Surrogate-model predictions (not calculations)

InTi3N3 [P4/mmm] by ML-r²SCAN => shear modulus μ 81 GPa
interface of Si₀.₁₅₆₂₅Ge₀.₇₁₈₇₅Sn₀.₁₂₅ with Si (substrate: Si(110)) by ML-HSE06+SOC (remark: this method failed a lab check) => valence-band edge of the first layer above that of the second layer 1.18 eV
Sb3As3S8O4 [C2/c] by ML-r²SCAN+rVV10 => effective mass of holes 2.42 mₑ
amorphous Si29Ga7Te64 by ML-r²SCAN+rVV10 (remark: a learned potential made the glass) => volumetric mass density 4.46 g/cm^3
Co₃MgN [#221], interchange of one Mg atom and one Co atom, charge: 0 by ML-r²SCAN => formation energy of a close antisite pair 1.61 eV
MoN(101̄0)/cubic CdSe(100) Schottky contact by ML-r²SCAN+rVV10 with HSE06 band edges (remark: this method failed a lab check) => n-SBH 0.13 eV
Hf₄SiBi₃ [#194], (101̄0) face by an ML model of the study of adsorption in HSE06+D4 (starting from r²SCAN's structures) => adsorption energy ΔE_O calculated with HSE06+D4 -2.76 eV
Ga₂BaSe₃S [#40], (010) face by ML-r²SCAN => surface energy per unit area 0.43 J/m2
Pnma SrCaSi(100) on C2/c ZrMo2O8(20-1) by ML-r²SCAN+rVV10 (remark: this method failed a lab check) => work of separation 1.85 J/m2
a-S-Sb-Ge-Si (16 at.% Sb, 12 at.% Ge and 3 at.% Si, balance S) by ML-r²SCAN+rVV10 (remark: a learned potential made the glass) => tensile modulus 15.6 GPa
TiZn2Sn7O12 [P-1] by ML-r²SCANh => optical permittivity ε_opt 5.45
NiY₂SiO₆ [#142] by ML-HSE (remark: without LO-TO splitting) => ω_max(Γ) 922 cm⁻¹
LiGeSeS [#164], In substitutional on Ge (In_Ge) by ML-HSE (remark: further charges may be stable) => donor level (0/+1) above Ev 0.27 eV
In₂Ni₉Zr [#166], interchange of one In atom and one Zr atom, charge: 0 by ML-r²SCAN => formation energy of a close antisite pair 0.46 eV
amorphous titanium niobium bismuth oxide (Nb/(Ti+Nb+Bi) = 0.19, Bi/(Ti+Nb+Bi) = 0.11) by ML-r²SCAN with HSE06's shift (remark: a learned potential made the glass; this method failed a lab check) => predicted Tauc gap energy ET 3.89 eV
Y₂La₂TeSO₁₂ [#2] by ML-r²SCAN => static εr 14.2